crystal; symmetry; theory; SOC-induced spin-splitting parameter α (conduction band) [eV Å]
Ba2Al2O5; C2/m; ML-r2SCAN+SOC; 0.000